# Learned estimates of DFT results for possibly hypothetical materials

the interface between Cu3Au(111) and SnO2-terminated BaSnO3(001) was studied in ML-r²SCAN+rVV10 (remark: this method failed a lab check), where its work of separation (WoS) equals 1.5 J/m^2.
the interface between Zr(0001) and Ta-terminated TaB2(0001) was studied in ML-r²SCAN+rVV10 (remark: this method failed a lab check), where its work of separation (WoS) equals 4.6 J/m^2.
Ag(001) on Y2O3(110) (bixbyite structure) was studied in ML-r²SCAN+rVV10 (remark: this method failed a lab check), where its work of separation (WoS) equals 0.9 J/m^2.
Within ML-r²SCAN+rVV10, the interface between Re(0001) and Ta2Si(101) (remark: this method failed a lab check) is found to have a work of separation (WoS) of 5.0 J/m^2.
the interface between V(110) and TiC(001) was studied in ML-r²SCAN+rVV10 (remark: this method failed a lab check), where its work of separation (WoS) equals 4.2 J/m^2.
Within ML-r²SCAN+rVV10, the interface between Pd(111) and MoO2(−101) (remark: this method failed a lab check) is found to have a work of separation (WoS) of 1.4 J/m^2.
Within ML-r²SCAN+rVV10, the interface between Os(0001) and Al-terminated Ti2AlN(0001) (remark: this method failed a lab check) is found to have a work of separation (WoS) of 4.8 J/m^2.
Within ML-r²SCAN+rVV10, the interface between CuZn(110) and CaTiO3(001) (remark: this method failed a lab check) is found to have a work of separation (WoS) of 0.9 J/m^2.
Within ML-r²SCAN+rVV10, the interface between RuAl(110) and rock salt-type TaN(110) (remark: this method failed a lab check) is found to have a work of separation (WoS) of 4.1 J/m^2.
Within ML-r²SCAN+rVV10, Pt(001) on TaN(001) (rock salt structure) (remark: this method failed a lab check) is found to have a work of separation (WoS) of 4.3 J/m^2.
Within ML-r²SCAN+rVV10, the interface between Sn(100) and B-terminated TiB2(0001) (remark: this method failed a lab check) is found to have a work of separation (WoS) of 2.3 J/m^2.
the interface between Pd(111) and TiB(210) was studied in ML-r²SCAN+rVV10 (remark: this method failed a lab check), where its work of separation (WoS) equals 4.6 J/m^2.